Estimated by a model fitted to DFT

Calculations on Mn2Au (001) (I4/mmm) covered by Zr5Te4 (110) (I4/m) with surrogate r2SCAN+rVV10 yield a work of separation of 1.67 J/m².